Estimated by a model fitted to DFT

Formula, Symmetry, Case, Theory, Remark, Result
wurtzite AlN, -, substitutional W on the Al site adjacent to C at a site normally held by N, ML-estimated HSE06, shallow levels aren't counted, location of ε(+2/+1) above the valence band edge 2.13 eV
InGaZnO4, P2/m, "complex of a Ga vacancy and a vacancy on the Zn site, an ordered alloy", estimated HSE06, -, "energy lowering upon pairing, v_Ga(0) + v_Zn(+1) → v_Ga–v_Zn(+1) 1.08 eV"
α-Al2O3, -, H_i interstitial beside a Fe_Al substitution, ML-HSE06, shallow levels aren't counted, ε(+2/+1) above the valence band maximum 0.7 eV
litharge-type SnO, -, S in place of one O atom next to a Na atom at an interstitial site, surrogate HSE06, -, energy released by the reaction S_O(0) + Na_i(+1) → S_O–Na_i(+1) 0.1 eV
cubic BN, -, 1NN complex of the Mg_B substitutional defect with substitutional Mo on the B site, ML-HSE06, shallow levels aren't counted, transition level above valence band (0/-1) 4.5 eV
3C-SiC, -, Be on Si's site next to interstitial Na, ML-estimated HSE06, -, neutral-state association energy 2.89 eV
germanium, -, H_Ge + V_Ge complex carrying total charge -1, ML-estimated HSE06, -, migration barrier 1.33 eV
diamond cubic Si, -, nearest-neighbour pair of interstitial Mn and one O atom in an interstitial position, ML-estimated HSE06, shallow levels aren't counted, +2/+1 thermodynamic level (from VBM) 0.2 eV
hexagonal La2O3, P-3m1, substitutional Ta on the La site next to the Ni interstitial, ML-HSE06, -, energy released by the reaction Ta_La(0) + Ni_i(0) → Ta_La–Ni_i(0) 0.82 eV
hexagonal GaN, -, Nb on Ga's site next to P on Ga's site, surrogate HSE06, -, defect-pair binding energy for Nb_Ga(0) + P_Ga(+1) → Nb_Ga–P_Ga(+1) 0.67 eV
monoclinic ZrO2, P21/c, Sc at a site normally held by Zr in the first coordination shell of an extra Cr atom between lattice sites, ML-estimated HSE06, -, energy released by the reaction Sc_Zr(0) + Cr_i(+3) → Sc_Zr–Cr_i(+3) 0.66 eV
ZnO, -, "I interstitial, q = -1, wurtzite", ML-predicted HSE06, -, energy barrier for diffusion (excluding formation) 0.91 eV
o-HfO2, Pca21, first-neighbour pair formed by Br on the O sublattice and a single B atom replacing Hf, estimated HSE06, -, binding energy (positive if they attract) (B_Hf(+1) + Br_O(+3) → B_Hf–Br_O(+4)) 2.6 eV
β-Si3N4, -, nearest-neighbor pair of a Be_i interstitial and tantalum on the silicon site, ML-estimated HSE06, shallow levels aren't counted, (0/-1) level measured from the valence band maximum 4.19 eV
quartz-type GeO2, -, Co interstitial beside substitutional Si on the Ge sublattice, ML-predicted HSE06, -, pair binding energy (Si_Ge(0) + Co_i(+2) → Si_Ge–Co_i(+2)) 0 eV
rhombohedral LaAlO3, -, first-neighbour pair formed by B occupying one La site and an interstitial H atom, ML-predicted HSE06, shallow levels aren't counted, (+3/+2) level measured from the valence band maximum 0.18 eV
sinoite (Si2N2O), -, nearest-neighbor pair of barium replacing a silicon atom and a B_Si substitution, ML-predicted HSE06, -, pair binding energy for a Fermi level at mid-gap -0.15 eV
2H-MoS2, -, Se on S's site next to Si on S's site, ML-predicted HSE06, -, association energy for Se_S(0) + Si_S(-1) → Se_S–Si_S(-1) -0.01 eV
HfZrO4, Pc, "extra, interstitial N atom next to an O atom at an interstitial site, an ordered alloy", ML-HSE06, shallow levels aren't counted, transition level below conduction band (+1/-1) 3.29 eV
α-quartz SiO2, -, Lu on Si's site next to a vacancy of Si, ML-HSE06, shallow levels aren't counted, thermodynamic charge transition level (-3/-5) from the valence band 6.46 eV
zinc-blende GaSb, F-43m, extra F atom between lattice sites next to substitutional Hf on the Ga site, ML-estimated HSE06, -, binding energy (positive if they attract) (Fermi level at the valence band's top) 0.39 eV